monolayer Bi2Te3 on a RhTe2 electrode / ML-r2SCAN+rVV10 with HSE06 band edges (remark: this method failed a lab check) / Schottky barrier height for electrons -0.2 eV
monolayer PtTe2 on a Pd(100) electrode / ML-r2SCAN+rVV10 with HSE06 band edges (remark: this method failed a lab check) / Schottky barrier height for electrons 1.0 eV
monolayer SnO on a Re(0001) electrode / ML-r2SCAN+rVV10 with HSE06 band edges (remark: this method failed a lab check) / Schottky barrier height for electrons 1.6 eV
monolayer WSSe (S side down) on Cu(111) / ML-r2SCAN+rVV10 with HSE06 band edges (remark: this method failed a lab check) / Schottky barrier height for electrons 0.4 eV
monolayer MoS2 on AuAl2(111) / ML-r2SCAN+rVV10 with HSE06 band edges (remark: this method failed a lab check) / Schottky barrier height for electrons 0.5 eV
monolayer WSe2 on a RhTe2 electrode / ML-r2SCAN+rVV10 with HSE06 band edges (remark: this method failed a lab check) / Schottky barrier height for electrons 1.3 eV
monolayer phosphorene on an As(0001) electrode / ML-r2SCAN+rVV10 with HSE06 band edges (remark: this method failed a lab check) / Schottky barrier height for electrons 0.6 eV
monolayer PtSe2 on Sc(0001) / ML-r2SCAN+rVV10 with HSE06 band edges (remark: this method failed a lab check) / Schottky barrier height for electrons 1.4 eV
monolayer WSSe (S side down) on a graphite electrode / ML-r2SCAN+rVV10 with HSE06 band edges (remark: this method failed a lab check) / Schottky barrier height for electrons 0.5 eV
monolayer arsenene on a Bi(0001) electrode / ML-r2SCAN+rVV10 with HSE06 band edges (remark: this method failed a lab check) / Schottky barrier height for electrons 0.5 eV
monolayer MoTe2 on TaSe2 / ML-r2SCAN+rVV10 with HSE06 band edges (remark: this method failed a lab check) / Schottky barrier height for electrons 1.4 eV
monolayer PtTe2 on a Pb(110) electrode / ML-r2SCAN+rVV10 with HSE06 band edges (remark: this method failed a lab check) / Schottky barrier height for electrons 0.6 eV